| crystal | theory | remark | result |
|---|---|---|---|
| Na3OCl (100) deposited on SrS2 (112) | ML-r2SCAN+rVV10 with HSE06 band edges | - | VBM of Na3OCl relative to SrS2 -1.83 eV |
| BaHBr (001) deposited on Pr2O2Se (0001) | ML-r2SCAN+rVV10 with HSE06 band edges | 4f levels left out | VBM of BaHBr relative to Pr2O2Se -1.22 eV |
| MgSe (100) deposited on KN3 (001) | ML-r2SCAN+rVV10 with HSE06 band edges | - | VBM of MgSe relative to KN3 2.01 eV |
| Bi2MoO6 (110) deposited on CaMg2As2 (0001) | ML-r2SCAN+rVV10 with HSE06 band edges | - | VBM of Bi2MoO6 relative to CaMg2As2 -2.90 eV |
| CoF2 (100) deposited on tetragonal BaTiO3 (100) | ML-r2SCAN+rVV10 with HSE06 band edges | - | VBM of CoF2 relative to BaTiO3 0.22 eV |
| Sr3Ti2O7 (001) deposited on CaPdF6 (12-32) | ML-r2SCAN+rVV10 with HSE06 band edges | - | VBM of Sr3Ti2O7 relative to CaPdF6 2.85 eV |
| Nb2O5 (100) deposited on orthorhombic Y2S3 (101) | ML-r2SCAN+rVV10 with HSE06 band edges | - | VBM of Nb2O5 relative to Y2S3 -2.87 eV |
| Ca3SiO (110) deposited on InS (010) | ML-r2SCAN+rVV10 with HSE06 band edges | - | VBM of Ca3SiO relative to InS 1.50 eV |
| Na2S (111) deposited on MoSe2 (0001) | ML-r2SCAN+rVV10 with HSE06 band edges | - | VBM of Na2S relative to MoSe2 0.15 eV |
| PbTe (110) deposited on CaPdF6 (10-11), coincidence cell 3 | ML-r2SCAN+rVV10 with HSE06 band edges | - | VBM of PbTe relative to CaPdF6 3.77 eV |
| Na2Te (110) deposited on CuInSe2 (110), coincidence cell 2 | ML-r2SCAN+rVV10 with HSE06 band edges | - | VBM of Na2Te relative to CuInSe2 -0.71 eV |
| KErTe2 (10-11) deposited on monoclinic Al2O3 (100), coincidence cell 2 | ML-r2SCAN+rVV10 with HSE06 band edges | 4f levels left out | VBM of KErTe2 relative to Al2O3 3.33 eV |